Please note that all values here are machine-learned estimates of the indicated method's results, not actual calculations or measurements. Some random noise has been added.

Based on ML-predicted HSE06, the neutral binding energy (referenced to the two isolated neutral defects, positive if pairing is favoured) for an interstitial Mo atom next to Pt substituting for Ce in CeO2 is estimated at about 3.3 eV.
Density functional theory with ML-predicted r2SCAN puts the work of adhesion (energy per area to part the interface into relaxed surfaces, leaving the impurity where the energy is lower) for the Cu(111)/TiO2-ended cubic perovskite-type SrTiO3(001) interface after the addition of 11.9 atoms/nm² of Ti (remark: not checked against measurements) at 3.0 J/m².
Question: For interstitial Na paired with an extra H atom between lattice sites at nearest-neighbour distance in CdTe, what is the defect binding energy (pair and separate parts all uncharged, positive means bound) in ML-predicted HSE06? Answer: about 0.99 eV.
For the interface segregation energy (referenced to the dopant inside the semiconductor, negative if the best interface site attracts it) for the amorphous In0.9P0.1O1.6/Si(001) heterointerface hosting Ge on a host lattice site (remark: an idealized interface; a learned potential made the glass), the ML-predicted r2SCAN value is -0.34 eV.
In the case of the vanadium interstitial and interstitial Zn side by side in Cu2O (Pn-3m), the pair stabilization energy (energy saved by combining two neutral defects into a neutral complex) from ML-predicted HSE06 is 1.3 eV.
Note that the ML-predicted r2SCAN+rVV10 relaxed separation work (lower of the values for leaving the impurity on the film or on the substrate) for the interface between Ag(111) and Mo-ended CuAl2-type Mo2B(001) containing 0.92 ML of S (remark: this method has passed no lab check, and failed one on pairs that react) is about 0.7 J/m².
For the interfacial work of separation (both surfaces relaxed, impurity retained by the one that binds it more strongly) of Cu(001) bonded to SnO(001) (litharge structure) with 7.0 atoms/nm² of O in between (remark: not checked against measurements), ML-predicted r2SCAN yields 1.31 J/m².
The ML-predicted HSE06 pairing energy (isolated neutral defects minus neutral pair, positive if bound) for Ti on the W sublattice as a nearest neighbour of substitutional H on the Se site in WSe2 (P63/mmc) is 1.0 eV.
ML-predicted r2SCAN predicts the dopant segregation energy for an interstitial vanadium atom at the plane of contact between ZrGe2 and SiGe(001) (remark: an idealized interface) to be -2.5 eV.
Evaluating the interface segregation energy (lowest-energy interface site minus semiconductor bulk site) for an extra O atom between lattice sites at the interface of Si(001) with an overlayer of amorphous CaO (remark: an idealized interface; a learned potential made the glass) with ML-predicted r2SCAN gives -0.8 eV.
Based on ML-predicted r2SCAN+rVV10, the relaxed work of adhesion for the interface between Bi(0001) and B-ended aluminium diboride-type ZrB2(0001) containing 7.1 atoms of B per square nanometre (remark: this method has passed no lab check, and failed one on pairs that react) is estimated at 0.31 J/m².
[ML-predicted HSE06] The binding energy (drop in energy from two distant neutral defects to one neutral pair) for an interstitial Fe atom and a single F atom replacing Si side by side in SiGe, ordered as zinc blende (the real alloy is random) is about 2.18 eV.
Next is the Mn_i defect and Sc on the Si sublattice side by side in silicon, where ML-predicted HSE06 puts the defect-pair binding energy (all species neutral, positive for attraction) at 2.5 eV.
For the total binding energy for the N3TeV complex in Ge (Fd-3m) (remark: all defects neutral), the ML-predicted HSE06 value is 7.54 eV.
Entry for Sb on a host lattice site at the plane of contact between Ti5Ge3 (Mn5Si3 type) and SiGe(110) (remark: an idealized interface): ML-predicted r2SCAN segregation energy per atom (most stable interface position minus a position inside the semiconductor) = about -0.79 eV.
For the interface between TiAl(101) and tetragonal zirconia-type HfO2(001) containing 6.5 C atoms per square nanometre (remark: not checked against measurements), ML-predicted r2SCAN gives the interfacial work of separation as 1.60 J/m2.
Evaluating the pair dissociation energy (energy needed to split the neutral pair into isolated neutral defects) for Sb on the O sublattice in the first coordination shell of a single Ni atom replacing Zn in ZnO (P63mc) with ML-predicted HSE06 gives 3.0 eV.
